formula, method, remark, dens. [g/cm³]
Fe₆₇Ta₂₁B₁₂ amorphous alloy (at.%), ML-r2SCAN meta-GGA, a learned potential made the glass, 10.38
a-Hf₀.₅₁Al₀.₃₁B₀.₁₈O₀.₇N₀.₇, ML-r2SCAN+rVV10, a learned potential made the glass, 7.12
a-Ge₂₇Sb₂₇Se₄₆ (at.%), ML-r2SCAN+rVV10, a learned potential made the glass, 5.10
a-(B₂O₃)₀.₅₂(Ta₂O₅)₀.₄₈, ML-r2SCAN+rVV10, a learned potential made the glass, 5.19